A fitted model's guesses for materials that may not exist (not calculations).

At the ML-DFT (r2SCAN) level, Sc2Nb3Si3(10-11) surface (P6_3/mcm) shows a work function Φ of 3.54 eV.

At the ML-r2SCAN+rVV10 level, SmCoSb2(001) surface (P4/nmm) shows a work function Φ of 4.65 eV.

According to ML-DFT (r2SCAN), La2Cu3GeBiC2(001) surface (Amm2) has a work function Φ of 3.81 eV.

According to ML-DFT (r2SCAN), Ti5Mo(001) surface (C2/m) has a work function Φ of 3.44 eV.

At the ML-DFT (r2SCAN) level, Hf2Ta2Ge2C3(01-13) surface (P-3m1) shows a work function Φ of 3.78 eV.

According to ML-DFT (r2SCAN), NdIrGa(11-20) surface (P6_3mc) has a work function Φ of 3.46 eV.

According to ML-DFT (r2SCAN), TiAu5(101) surface (C2/m) has a work function Φ of 4.84 eV.

At the ML-DFT (r2SCAN) level, Sc3GaC(110) surface (Pm-3m) shows a work function Φ of 2.31 eV.